Mg7Be8NiS16 in P-4, #81 was studied in ML-r²SCANh, where its volume equals 17.7 Å³ per atom.